formula, symmetry, case, method, surface energy [J/m²]
Cd7SiN6, "P-4m2, #115", (100) slab, ML-r2SCAN meta-GGA, 1.02
Fe8Ga intermetallic, "I4/mmm, #139", (101) slab, ML-r2SCAN meta-GGA, 2.33
Sc2Al3 intermetallic, "Fdd2, #43", (101) slab, ML-r2SCAN meta-GGA, 1.45
HfCoRhSn intermetallic, "F-43m, #216", (110) slab, ML-r2SCAN meta-GGA, 1.79
Sc5SnAs3Te, P21/c, (111) surface, ML-r²SCAN+rVV10, 0.87
Mg2Ga2CuPtRh2, "R-3m, #166", (01-18) slab, ML-GGA-PBEsol, 1.32
CsRb2AuO, P4/mmm, (103) surface, ML-r²SCAN+rVV10, 0.30
Hf2Zr2NbC4N, "P6_3/mmc, #194", (10-12) slab, ML-GGA-PBEsol, 2.71
MnPt5Zn4 intermetallic, "P4/mmm, #123", (113) slab, ML-r2SCAN meta-GGA, 1.70
BSiO3, "P-31m, #162", (3-1-21) slab, ML-r2SCAN meta-GGA, 1.01
Ba2Co2Ge2N, "R3, #146", (0001) slab, ML-r2SCAN meta-GGA, 0.61
Li3YBi2 intermetallic, "Pccm, #49", (010) slab, ML-r²SCAN+rVV10, 0.70
InCu6Ta7O22, C2, (100) surface, ML-r2SCAN meta-GGA, 0.95
molybdenum boride Mo2B, "I4/mcm, #140", (312) slab, ML-RPBE, 2.89
In3VO6, R-3, (21-31) surface, ML-r2SCAN meta-GGA, 1.09
Pd5AgSn3 intermetallic, "P6_3/mcm, #193", (10-10) slab, ML-r²SCAN+rVV10, 1.28
Mg4IrPt2 intermetallic, "R-3m, #166", (10-11) slab, ML-r2SCAN meta-GGA, 1.28
Ni6O11, P-1, (01-1) surface, ML-r2SCAN meta-GGA, 0.89
Dy2Fe2In intermetallic, "Cmmm, #65", (010) slab, ML-r2SCAN meta-GGA, 1.19
scandium palladium telluride Sc6Pd5Te, "C2/m, #12", (60-1) slab, ML-r²SCAN+rVV10, 1.25
yttrium germanide YGe2, "Cmcm, #63", (131) slab, ML-r2SCAN meta-GGA, 0.93
Na7Sn3W14Au16, P-4m2, (112) surface, ML-r²SCAN+rVV10, 1.38
MgSiO3, "C2/m, #12", (001) slab, ML-r2SCAN meta-GGA, 1.09
barium chromium telluride BaCr2Te4, "R-3m, #166", (01-18) slab, ML-r²SCAN+rVV10, 0.51
ScMoRh6 intermetallic, "P4/mmm, #123", (111) slab, ML-r2SCAN meta-GGA, 2.52
Dy2NbVSi2, P-4m2, (114) surface, ML-r2SCAN meta-GGA, 1.73
Ni2Pt3Ag intermetallic, "P4/mmm, #123", (102) slab, ML-r²SCAN+rVV10, 2.05
Ti2SiS5, "R-3m, #166", (01-15) slab, ML-r²SCAN+rVV10, 0.35
C4Mo, "I4/m, #87", (501) slab, ML-r2SCAN meta-GGA, 1.13
MgGe8Te2, "P-3m1, #164", (01-12) slab, ML-r²SCAN+rVV10, 0.89
chalcopyrite In0.5Ga0.5As, -, (102) slab, ML-GGA-PBEsol, 0.66
V6Zn4Ir7Rh3, Pmm2, (110) surface, ML-r2SCAN meta-GGA, 2.40